(0001) Ca3InCu2Si surface [P3m1]
functional: ML-r2SCAN
surface energy σ: 0.49 J m⁻²

ScRh2Ge2 [I4/mmm]
functional: ML-r2SCAN
estimated bandgap energy: 0.00 eV

MoSb2O4(TeO3)2 [C2/c]
functional: ML-HSE06
static dielectric constant: 17.6

strontium orthogermanate [Fddd], F dopant on an O site
functional: ML-HSE06
remark: further charges may be stable
acceptor level (0/-) above Ev: 3.97 eV

NbRh3(100) [Pm-3m]/BaGeO3(001) [P2_12_12_1] interface
functional: ML-r2SCAN+rVV10 with HSE06 band edges
remark: this method failed a lab check
barrier height ΦBn: 0.47 eV

Gd2Mo2Cd3 [Cmmm]
functional: ML-r2SCAN
shear modulus: 33.4 GPa

TaSi2 contact to ZnS(110)
functional: ML-r2SCAN
interface energy: 1.55 J m⁻²

1L-ZrSe2 supported on Ag(111)
functional: ML-r2SCAN+rVV10
work per unit area to rigidly separate the interface: 0.84 J m⁻²

(3 1 0) AcCo2Ge2 surface [I4/mmm]
functional: ML-r2SCAN
electron work function: 3.58 eV

Ba2Nb5SiBiSb4 [Cm]
functional: ML-r2SCAN
B0: 67 GPa

C2/m Ni3Sn4(001) on I4122 CdAs2(110)
functional: ML-r2SCAN+rVV10 with HSE06 band edges
remark: this method failed a lab check
barrier height ΦBn: 0.24 eV

Y2MgS3 [P-3m1]
functional: ML-r2SCAN
shear modulus: 47.0 GPa